Rough figures, taken from calculations and perturbed at random

crystal & space group & case & theory & remark & transition level above valence band (+2/+1) [eV] \\
\hline
monoclinic ZrO2 & P21/c, no. 14 & Nb-O pair (Nb_{Zr}–O_{i}) & approximate HSE06 & Nb_Zr–O_i(+1) is lower with its parts further apart & 1.48 \\